a-Ga<sub>0.9</sub>Ta<sub>0.1</sub>O<sub>1.6</sub>/single-layer MoTe<sub>2</sub> gate stack by ML-r2SCAN with hybrid band edges (remark: a learned potential made the glass; this method failed a lab check) → conduction-edge offset (Ga<sub>0.9</sub>Ta<sub>0.1</sub>O<sub>1.6</sub> relative to MoTe<sub>2</sub>) -0.11 eV
Cu(001) on SnO2(100) (rutile structure) by ML-r2SCAN+rVV10 (remark: this method failed a lab check) → W<sub>sep</sub> 1.50 J m⁻²
tetragonal MnCuPdZn in I-4m2, tetragonal by ML-r²SCAN → plasma energy ħω_p 5.68 eV
monoclinic Rb<sub>6</sub>O<sub>2</sub>IBr in C2/c, monoclinic by ML-r2SCAN+rVV10 → predicted E<sub>gap</sub> 1.11 eV
orthorhombic SrMgGa<sub>4</sub>Ni<sub>2</sub> in Fmmm, orthorhombic by ML-r²SCAN → plasma energy ħω_p 4.29 eV
cubic GaP(100)/trigonal HfS<sub>2</sub>(0001) interface by ML-r2SCAN+rVV10 (remark: this method failed a lab check) → W<sub>sep</sub> 0.41 J m⁻²
monolayer SnO on Mg(10-10) by ML-r2SCAN+rVV10 with HSE06 band edges (remark: this method failed a lab check) → Schottky barrier Φ<sub>n</sub> 1.48 eV
CaAlIO6 in P312, Ir on Ca's site, in the growth that favours it most by ML-r2SCAN with HSE06 band edges (remark: further charges may be stable) → defect formation energy with E<sub>F</sub> halfway between the VBM and CBM 3.01 eV
interface of KTa<sub>0.75</sub>Nb<sub>0.25</sub>O<sub>3</sub> with CaTiO<sub>3</sub>, (001) orientation, at the in-plane lattice constant of Sr<sub>0.5</sub>Ca<sub>0.5</sub>TiO<sub>3</sub> by an ML model of a dielectric-dependent hybrid + spin-orbit coupling (remark: this method failed a lab check) → valence band discontinuity ΔE<sub>v</sub> (positive if higher in KTa<sub>0.75</sub>Nb<sub>0.25</sub>O<sub>3</sub>) -0.21 eV
rhombohedral LaCa<sub>3</sub>Rh<sub>8</sub> in R3m, rhombohedral by ML-HSE06 → predicted E<sub>gap</sub> 0.00 eV
Ac3AlO6 in P21/c by ML-r²SCAN → static relative permittivity 27.9
hexagonal La<sub>3</sub>AlTiTe<sub>7</sub> in P6<sub>3</sub>, hexagonal, Ti<sub>i</sub> center, in the growth environment that most promotes this defect by ML-r2SCAN with HSE06 band edges (remark: further charges may be stable) → defect formation energy with E<sub>F</sub> halfway between the VBM and CBM 1.35 eV
amorphous Hf63Nb13Al12Y12 oxide by ML-r²SCAN (remark: a learned potential made the glass) → DC dielectric constant 18.9
monoclinic Ga<sub>2</sub>Bi<sub>10</sub>Te<sub>3</sub>Se<sub>12</sub>O<sub>3</sub> in C2/c, monoclinic by ML-r2SCAN and r2SCAN+rVV10 → static relative permittivity 57.5
orthorhombic Ti<sub>4</sub>RhN<sub>2</sub> in Cmcm, orthorhombic, neutral V<sub>N</sub> center, in the nitrogen-rich limit by ML-r²SCAN → E<sub>f</sub> 4.25 eV
cubic Au (gold) in Fm-3m, cubic, isolated Zr solute atom by ML-r²SCAN → E<sub>sol</sub> relative to the pure solute element -1.84 eV
amorphous Ge65S35 by ML-HSE06 (remark: a learned potential made the glass) → predicted band gap E<sub>g</sub> excluding band-tail states 1.66 eV
CuAlCl4 in P-42c, O on Cl's site by ML-r2SCAN with HSE06 band edges (remark: further charges may be stable) → charge-state transition level (0/−1) referenced to the VBM 1.89 eV
monoclinic Fe<sub>2</sub>SiO<sub>4</sub> (iron(II) orthosilicate) in C2/c, monoclinic by ML-r2SCAN0 → high-frequency dielectric constant 3.54
amorphous Ta<sub>22</sub>Ge<sub>7</sub>Te<sub>22</sub>Se<sub>49</sub> (at.%) by ML-r2SCAN+D3 (remark: a learned potential made the glass) → predicted band gap E<sub>g</sub> excluding band-tail states 1.51 eV
Ta(110) on CaWO4(001) (scheelite structure) by ML-r2SCAN+rVV10 (remark: this method failed a lab check) → W<sub>sep</sub> 1.93 J m⁻²
orthorhombic Na<sub>4</sub>TaN<sub>3</sub> in Ibca, orthorhombic by ML-r²SCAN → valence-band hole effective mass 5.9 mₑ
GaMnN2 in Pnma, (212) surface by ML-r²SCAN → γ<sub>surf</sub> 1.25 J m⁻²
Zr<sub>2</sub>Ga/F-terminated diamond(001) interface by ML-r2SCAN with HSE06 band edges (remark: this method failed a lab check) → Schottky barrier Φ<sub>n</sub> 0.41 eV